Surrogate-model predictions

With estimated r²SCAN+rVV10, we obtain for Pm-3m HfRu(110) on P-4m2 HgCdTe2(100) [zincblende (110)] (remark: this method failed a lab check: work of separation) a work of separation W_sep of 2 J m-2. With estimated r²SCAN+rVV10, we obtain for a film of hexagonal BaAgP(0001) on trigonal CaI2(0001) a work of separation W_sep of 0.3 J m-2. Calculations on R-3m As(0001) on R-3m RbTmO2(10-14) with estimated r²SCAN+rVV10 (remark: this method failed a lab check: work of separation) yield a work of separation W_sep of 0.4 J m-2. With estimated r²SCAN+rVV10, we obtain for Cc Cu2SiS3(010) on Pm-3m K3AuO(110) a work of separation W_sep of 0.8 J m-2. Calculations on a film of cubic Sc3InN(110) on tetragonal InGaSb2(112) [zincblende (110)] with estimated r²SCAN+rVV10 (remark: this method failed a lab check: work of separation) yield a work of separation W_sep of 2 J m-2. With estimated r²SCAN+rVV10, we obtain for a film of rhombohedral Ga2O3(0001) on cubic ZnTe(111)A a work of separation W_sep of 0.6 J m-2. Calculations on a film of tetragonal Pa(101) on tetragonal ThOS(001) with estimated r²SCAN+rVV10 (remark: this method failed a lab check: work of separation) yield a work of separation W_sep of 1.9 J m-2. Calculations on P63/mmc AlTi4N3(0001) on P6/mmm AlB2(10-11) with estimated r²SCAN+rVV10 yield a work of separation W_sep of 4.8 J m-2. Calculations on a film of orthorhombic HfSi(210) on tetragonal ZrO2(001) with estimated r²SCAN+rVV10 (remark: this method failed a lab check: work of separation) yield a work of separation W_sep of 1.8 J m-2. With estimated r²SCAN+rVV10, we obtain for a film of tetragonal NbPd3(101) on hexagonal BaAgP(0001) (remark: this method failed a lab check: work of separation) a work of separation W_sep of 1.2 J m-2. With estimated r²SCAN+rVV10, we obtain for a film of cubic Cr(111) on hexagonal Ti3Al(10-10) a work of separation W_sep of 3.7 J m-2. Calculations on a film of tetragonal MoO2(101) on tetragonal In(110) with estimated r²SCAN+rVV10 yield a work of separation W_sep of 1.1 J m-2. Calculations on a film of tetragonal TaO2(100) on hexagonal WC(10-10) with estimated r²SCAN+rVV10 yield a work of separation W_sep of 2.1 J m-2. Calculations on a film of orthorhombic HfSi2(010) on tetragonal TaAs(001) with estimated r²SCAN+rVV10 yield a work of separation W_sep of 4.4 J m-2. Calculations on Immm K2PtS2(001) on Fm-3m Li2Se(110) with estimated r²SCAN+rVV10 yield a work of separation W_sep of 0.5 J m-2. With estimated r²SCAN+rVV10, we obtain for a film of cubic CoSi2(110) on cubic Fe3Al(100) a work of separation W_sep of 4 J m-2.